ML-r²SCAN+rVV10 predicts that Y5GaSb2 [Pnma] has a formation enthalpy of -0.97 eV per atom. ML-r2SCAN predicts that orthorhombic As1 Cd1 Ga1 S1 [Pca2_1] (absolute temperature 300 K) has a k_L (no isotope scattering) of 9.0 W/m-K. ML-HSE06 gives Ba4Al11Ga11Bi2O40 [Cm] a predicted band gap of 4.97 eV. ML-r²SCAN+U+rVV10 gives TlBa5Cl12 [P321] a predicted band gap of 0.48 eV. ML-r2SCAN gives hexagonal Be2 Y1 [P6/mmm] an orientation-averaged linear expansion coefficient α(300 K) of 11.0 ×10⁻⁶ K⁻¹. ML-r²SCAN+U gives monoclinic Ca1 O4 W1(100) [P2/c] an E_vac − E_VBM of 6.68 eV. ML-HSE06 with spin–orbit coupling gives a GaAsP (37.5% P)/magnesium sulfide heterostructure, strained to Al0.375Ga0.625As (001) (remark: this method failed a lab check) a conduction-band offset (MgS minus GaAs0.625P0.375) of 0.35 eV. ML-r²SCAN+rVV10 gives CdGe2P2Cl2 [R-3m] (temperature: 300) an isotopically pure average lattice thermal conductivity at 300 K (r2SCAN, BTE) of 11.7 W/m-K. ML-r²SCAN+rVV10 with HSE06 band edges gives R-3m Bi(0001) on P63mc CdS(10-10) (remark: this method failed a lab check) an n-SBH of 0.51 eV. ML-r²SCAN+rVV10 predicts that orthorhombic hafnium digermanide (010)/cubic ruthenium aluminide (110), coincidence cell 2 (remark: this method failed a lab check) has an interfacial work of separation of 3.83 J/m². ML-PBEsol gives antifluorite Ir2P(100) a surface energy per unit area of 2.23 J/m². ML-r²SCAN+U gives monoclinic ordered K0.5Li0.5O [Cc] an elastic shear modulus of 20.9 GPa. ML-r²SCAN+rVV10 gives copper(001) on top of titanium dioxide (001) (anatase structure) (remark: this method failed a lab check) an interfacial work of separation of 1.20 J/m². ML-r2SCAN gives Cu3Mn3O8 [C2/m] an unscreened plasma frequency ω_p from the r²SCAN functional of 1.35 eV. ML-r2SCAN predicts that orthorhombic Ca2 Na7 Zn1 [Cmcm] has a formation enthalpy of -0.02 eV per atom. ML-r²SCAN+rVV10 gives CrHfSe2 [P-3m1] a bulk modulus B_0 of 91 GPa.